Surrogate-model predictions

surrogate r²SCAN+rVV10 predicts that tetragonal Hf$_{3}$Te$_{2}$(001) grown on hexagonal Sc$_{2}$O$_{2}$S(0001) (remark: this method failed a lab check: work of separation) has a work of separation of 0.29 J/m².

surrogate r²SCAN+rVV10 predicts that cubic Ir(111) grown on monoclinic NbTe$_{2}$(10$\bar{1}$) has a work of separation of 1.74 J/m².

surrogate r²SCAN+rVV10 gives δ-Ni$_{2}$Si(100) grown on fcc Pt(111) a work of separation of 4.18 J/m².

surrogate r²SCAN+rVV10 gives P63/mmc Ti(10-11) on P6/mmm LaZn5(10-10) a work of separation of 3.39 J/m².

surrogate r²SCAN+rVV10 gives hexagonal Ru(0001) grown on palmierite-type Sr$_{3}$V$_{2}$O$_{8}$(0001) (remark: this method failed a lab check: work of separation) a work of separation of 0.92 J/m².

surrogate r²SCAN+rVV10 predicts that monoclinic Nb$_{2}$O$_{5}$(100) grown on fluorite CaF$_{2}$(110) has a work of separation of 0.82 J/m².

surrogate r²SCAN+rVV10 predicts that SiC(110) (F$\bar{4}$3m) grown on cubic ScN(100) has a work of separation of 1.36 J/m².

surrogate r²SCAN+rVV10 gives MAX-phase Zr$_{2}$InN(0001) grown on hexagonal Ti$_{2}$InN(0001) a work of separation of 4.02 J/m².

surrogate r²SCAN+rVV10 predicts that cubic ScAl$_{3}$(110) grown on orthorhombic CaZrO$_{3}$(100) (remark: this method failed a lab check: work of separation) has a work of separation of 2.06 J/m².

surrogate r²SCAN+rVV10 gives R-3m TlBiS2(10-14) on P-3m1 Mg3Sb2(0001) a work of separation of 1.03 J/m².

surrogate r²SCAN+rVV10 gives Pt(001) on N-terminated Ta$_{2}$N($\bar{1}$2$\bar{1}$1) (ε-Fe2N type) (remark: this method has passed no lab check, and failed one on pairs that react) a work of separation of 4.5 J/m².

surrogate r²SCAN+rVV10 predicts that rhombohedral BaTiF$_{6}$(01$\bar{1}$2) grown on ferroelectric orthorhombic ZrO$_{2}$(100) has a work of separation of 1.34 J/m².

surrogate r²SCAN+rVV10 predicts that P6/mmm HfB2(11-20) on Cmcm Pd3S(111) has a work of separation of 4.25 J/m².

surrogate r²SCAN+rVV10 predicts that fcc Pt(100) grown on orthorhombic HfSi$_{2}$(010) has a work of separation of 5.32 J/m².

surrogate r²SCAN+rVV10 gives Fd-3m SrPd2(100) on R-3m Sr2NBr(0001) (remark: this method failed a lab check: work of separation) a work of separation of 0.66 J/m².

surrogate r²SCAN+rVV10 gives P63/mmc Sr(10-11) on Fm-3m NiSi2(111) a work of separation of 2.08 J/m².

surrogate r²SCAN+rVV10 predicts that orthorhombic AlGaN$_{2}$(010) [wurtzite (10-10)] grown on orthorhombic Ca$_{2}$Sn(100) has a work of separation of 1.7 J/m².

surrogate r²SCAN+rVV10 gives F-43m LiZnP(110) on Pmmn CrSBr(001) a work of separation of 0.24 J/m².

surrogate r²SCAN+rVV10 predicts that P63/mmc Ti3Al(0001) on Pm-3m Pd3Sn(111) has a work of separation of 4.33 J/m².

surrogate r²SCAN+rVV10 gives tetragonal Pd$_{4}$S(100) grown on tetragonal Ba$_{2}$TiSi$_{2}$O$_{8}$(100) (remark: this method failed a lab check: work of separation) a work of separation of 0.94 J/m².

surrogate r²SCAN+rVV10 predicts that tetragonal Nb$_{21}$S$_{8}$(100) grown on tetragonal HfH$_{2}$(101) has a work of separation of 2.62 J/m².

surrogate r²SCAN+rVV10 predicts that I4/mcm Mo2B(101) on Pnma PtSi(011) has a work of separation of 4 J/m².

surrogate r²SCAN+rVV10 gives rhombohedral PdCoO$_{2}$(0001) grown on trigonal MgBr$_{2}$(0001) (remark: this method failed a lab check: work of separation) a work of separation of 0.99 J/m².

surrogate r²SCAN+rVV10 predicts that P4/nmm Ba2OTe(001) on Fm-3m SrF2(111) has a work of separation of 0.28 J/m².